Within ML-r2SCAN+rVV10, a-Si₃₂.₉Hf₄.₉O₃₅.₅N₂₆.₇ (remark: a learned potential made the glass) is found to have a ΔE_form of -2.14 eV per atom.
Within ML-DFT (r2SCAN), a-Si₃₁.₂Y₄Al₁.₅O₄₈.₈N₁₄.₆ (remark: a learned potential made the glass) is found to have an estimated energy gap including band tails of 3.74 eV.
Within ML-r2SCAN with HSE06 band edges, a WNi₄/N-terminated diamond (110) Schottky junction (remark: this method failed a lab check) is found to have an n-SBH of 2.54 eV.
Within ML-DFT (r2SCAN), amorphous Al₂O₃ covered by Ru₃Sb, with 4.5 interfacial O atoms per nm² (remark: a learned potential made the glass) is found to have a work of separation W_sep without relaxation of 1.70 J m-2.
Within ML-DFT (r2SCAN), the Pd host with K solute at T = 800 K is found to have a Gibbs free energy of grain boundary segregation of -0.92 eV.
Within ML-r2SCAN with HSE06 band edges, Nb on Zr's site in CaZrO3 (space group Pnma) (remark: further charges may be stable) is found to have an E(0/-1) - E_VBM of 4.85 eV.
tetragonal Ag₂CdGeSe₄ (space group I4̄2m) was studied in ML-DFT (r2SCAN) (remark: without LO-TO splitting), where its top zone-centre optical mode equals 266 cm-1.
the interface of BaTiO₃ with Y₀.₅Bi₀.₅Ga₀.₇₅Lu₀.₂₅O₃, (001) orientation, at the in-plane lattice constant of Ca₀.₅Pb₀.₅HfO₃ was studied in an ML model of a dielectric-dependent hybrid + SOC (remark: this method failed a lab check), where its valence band offset (BaTiO₃ relative to Y₀.₅Bi₀.₅Ga₀.₇₅Lu₀.₂₅O₃) equals -0.61 eV.
Within ML-DFT (r2SCAN), triclinic BAuF₆ (space group P1̄) is found to have a mh* of 8.4 m_e.
CoSc2TiO6 (space group R3) was studied in ML-DFT (r2SCAN), where its incompressibility equals 186 GPa.
monoclinic Ta₃AlV₄Si₈Pt₂ (space group C2/m) was studied in ML-DFT (r2SCAN), where its plasma frequency ωp equals 2.32 eV.
Within ML-r2SCAN+U, tetragonal Ni₂PdPt₃S₆ (space group P4₃) is found to have an estimated energy gap of 0.34 eV.